{"compound": "a-SiO2/(Tb,La)O_x/a-HfO2 (Tb:La = 75:25 in the interlayer)", "method": "ML-r2SCAN meta-GGA", "remark": "a learned potential made the glass; this method failed a lab check; the HfO2 is largely crystalline", "V_t shift [V]": -0.477}
{"compound": "a-SiO2/(Mo,Ge)O_x/a-HfO2 (Mo:Ge = 75:25 in the interlayer)", "method": "ML-r2SCAN meta-GGA", "remark": "a learned potential made the glass; this method failed a lab check; the HfO2 is largely crystalline", "V_t shift [V]": -0.200}
{"compound": "a-SiO2/(Ag,Sr)O_x/a-HfO2 (Ag:Sr = 50:50 in the interlayer)", "method": "ML-r2SCAN meta-GGA", "remark": "a learned potential made the glass; this method failed a lab check; the HfO2 is largely crystalline", "V_t shift [V]": -1.169}
{"compound": "a-SiO2/(Na,Ca)O_x/a-HfO2 (Na:Ca = 50:50 in the interlayer)", "method": "ML-r2SCAN meta-GGA", "remark": "a learned potential made the glass; this method failed a lab check; the HfO2 is largely crystalline", "V_t shift [V]": -1.274}
{"compound": "a-SiO2/(Tc,Hg)O_x/a-HfO2 (Tc:Hg = 50:50 in the interlayer)", "method": "ML-r2SCAN meta-GGA", "remark": "a learned potential made the glass; this method failed a lab check; the HfO2 is largely crystalline", "V_t shift [V]": -0.570}
{"compound": "amorphous SiO2/HfO2 with an oxide layer of 50% Na and 50% Yb", "method": "ML-r2SCAN meta-GGA", "remark": "a learned potential made the glass; this method failed a lab check; the HfO2 is largely crystalline", "V_t shift [V]": -1.032}
{"compound": "a-SiO2/(Sn,Ta)O_x/a-HfO2 (Sn:Ta = 75:25 in the interlayer)", "method": "ML-r2SCAN meta-GGA", "remark": "a learned potential made the glass; this method failed a lab check; the HfO2 is largely crystalline", "V_t shift [V]": -0.092}
{"compound": "amorphous SiO2/HfO2 with an oxide layer of 75% Ca and 25% Lu", "method": "ML-r2SCAN meta-GGA", "remark": "a learned potential made the glass; this method failed a lab check; the HfO2 is largely crystalline", "V_t shift [V]": -0.737}
{"compound": "a-SiO2/(Ce,Lu)O_x/a-HfO2 (Ce:Lu = 50:50 in the interlayer)", "method": "ML-r2SCAN meta-GGA", "remark": "a learned potential made the glass; this method failed a lab check; the HfO2 is largely crystalline", "V_t shift [V]": -0.368}
{"compound": "a-SiO2/(B,V)O_x/a-HfO2 (B:V = 75:25 in the interlayer)", "method": "ML-r2SCAN meta-GGA", "remark": "a learned potential made the glass; this method failed a lab check; the HfO2 is largely crystalline", "V_t shift [V]": -0.163}
{"compound": "amorphous SiO2/HfO2 with an oxide layer of 75% Tc and 25% Al", "method": "ML-r2SCAN meta-GGA", "remark": "a learned potential made the glass; this method failed a lab check; the HfO2 is largely crystalline", "V_t shift [V]": -0.100}
{"compound": "a-SiO2/(Pm,Zr)O_x/a-HfO2 (Pm:Zr = 75:25 in the interlayer)", "method": "ML-r2SCAN meta-GGA", "remark": "a learned potential made the glass; this method failed a lab check; the HfO2 is largely crystalline", "V_t shift [V]": -0.441}
{"compound": "a-SiO2/(Rb,La)O_x/a-HfO2 (Rb:La = 50:50 in the interlayer)", "method": "ML-r2SCAN meta-GGA", "remark": "a learned potential made the glass; this method failed a lab check; the HfO2 is largely crystalline", "V_t shift [V]": -1.376}
{"compound": "SiO2/HfO2 (amorphous, oxide dipole layer with C/Ta = 50/50, C + Ta dose: 3.6×10¹⁴ atoms/cm²)", "method": "ML-r2SCAN meta-GGA", "remark": "a learned potential made the glass; this method failed a lab check; the HfO2 is largely crystalline", "V_t shift [V]": -0.405}
{"compound": "amorphous SiO2/HfO2 with an oxide layer of 75% Ta and 25% Pm", "method": "ML-r2SCAN meta-GGA", "remark": "a learned potential made the glass; this method failed a lab check; the HfO2 is largely crystalline", "V_t shift [V]": -0.214}
{"compound": "a-SiO2/(Sn,Be)O_x/a-HfO2 (Sn:Be = 75:25 in the interlayer)", "method": "ML-r2SCAN meta-GGA", "remark": "a learned potential made the glass; this method failed a lab check; the HfO2 is largely crystalline", "V_t shift [V]": 0.003}
{"compound": "a-SiO2/(P,Sc)O_x/a-HfO2 (P:Sc = 75:25 in the interlayer)", "method": "ML-r2SCAN meta-GGA", "remark": "a learned potential made the glass; this method failed a lab check; the HfO2 is largely crystalline", "V_t shift [V]": -0.395}
{"compound": "a-SiO2/(Ag,Ge)O_x/a-HfO2 (Ag:Ge = 50:50 in the interlayer)", "method": "ML-r2SCAN meta-GGA", "remark": "a learned potential made the glass; this method failed a lab check; the HfO2 is largely crystalline", "V_t shift [V]": -0.710}
{"compound": "amorphous SiO2/HfO2 with an oxide layer of 50% Ac and 50% Ti, at 10.9×10¹⁴ cations/cm²", "method": "ML-r2SCAN meta-GGA", "remark": "a learned potential made the glass; this method failed a lab check; the HfO2 is largely crystalline", "V_t shift [V]": -0.376}
{"compound": "a-SiO2/(Ca,W)O_x/a-HfO2 (Ca:W = 75:25 in the interlayer)", "method": "ML-r2SCAN meta-GGA", "remark": "a learned potential made the glass; this method failed a lab check; the HfO2 is largely crystalline", "V_t shift [V]": -0.674}
{"compound": "a-SiO2/(Po,Mo)O_x/a-HfO2 (Po:Mo = 50:50 in the interlayer)", "method": "ML-r2SCAN meta-GGA", "remark": "a learned potential made the glass; this method failed a lab check; the HfO2 is largely crystalline", "V_t shift [V]": -0.810}
{"compound": "a-SiO2/(Sr,Sm)O_x/a-HfO2 (Sr:Sm = 75:25 in the interlayer)", "method": "ML-r2SCAN meta-GGA", "remark": "a learned potential made the glass; this method failed a lab check; the HfO2 is largely crystalline", "V_t shift [V]": -1.026}
{"compound": "a-SiO2/(Sr,W)O_x/a-HfO2 (Sr:W = 50:50 in the interlayer)", "method": "ML-r2SCAN meta-GGA", "remark": "a learned potential made the glass; this method failed a lab check; the HfO2 is largely crystalline", "V_t shift [V]": -0.662}
{"compound": "amorphous SiO2/HfO2 with an oxide layer of 75% Na and 25% Pr", "method": "ML-r2SCAN meta-GGA", "remark": "a learned potential made the glass; this method failed a lab check; the HfO2 is largely crystalline", "V_t shift [V]": -1.386}
{"compound": "a-SiO2/GdO_x/a-HfO2 (3.6×10¹⁴ Gd atoms/cm² in the interlayer)", "method": "ML-r2SCAN meta-GGA", "remark": "a learned potential made the glass; this method failed a lab check; the HfO2 is largely crystalline", "V_t shift [V]": -0.446}
{"compound": "amorphous SiO2/HfO2 with an oxide layer of 50% Mg and 50% Y", "method": "ML-r2SCAN meta-GGA", "remark": "a learned potential made the glass; this method failed a lab check; the HfO2 is largely crystalline", "V_t shift [V]": -0.371}
{"compound": "a-SiO2/(Na,Dy)O_x/a-HfO2 (Na:Dy = 50:50 in the interlayer)", "method": "ML-r2SCAN meta-GGA", "remark": "a learned potential made the glass; this method failed a lab check; the HfO2 is largely crystalline", "V_t shift [V]": -1.081}
{"compound": "amorphous SiO2/HfO2 with an oxide layer of 50% Gd and 50% Yb, at 3.6×10¹⁴ cations/cm²", "method": "ML-r2SCAN meta-GGA", "remark": "a learned potential made the glass; this method failed a lab check; the HfO2 is largely crystalline", "V_t shift [V]": -0.374}
{"compound": "amorphous SiO2/HfO2 with an oxide layer of W", "method": "ML-r2SCAN meta-GGA", "remark": "a learned potential made the glass; this method failed a lab check; the HfO2 is largely crystalline", "V_t shift [V]": -0.222}
{"compound": "amorphous SiO2/HfO2 with an oxide layer of 75% P and 25% Pr", "method": "ML-r2SCAN meta-GGA", "remark": "a learned potential made the glass; this method failed a lab check; the HfO2 is largely crystalline", "V_t shift [V]": -0.513}
{"compound": "a-SiO2/TbO_x/a-HfO2", "method": "ML-r2SCAN meta-GGA", "remark": "a learned potential made the glass; this method failed a lab check; the HfO2 is largely crystalline", "V_t shift [V]": -0.410}
{"compound": "a-SiO2/(Y,Sr)O_x/a-HfO2 (Y:Sr = 75:25 in the interlayer)", "method": "ML-r2SCAN meta-GGA", "remark": "a learned potential made the glass; this method failed a lab check; the HfO2 is largely crystalline", "V_t shift [V]": -0.636}